{"formula": "MnIr4Sb12", "sg": "Im-3", "case": "(110) face", "xc": "ML-DFT (r2SCAN)", "surface formation energy [J m-2]": 0.9}
{"formula": "P6_3/mmc Os(10-10)/Fmmm Cs2P3(001)", "xc": "ML-r²SCAN+rVV10", "remark": "this method failed a lab check", "work of separation (WoS) [J m-2]": 0.8}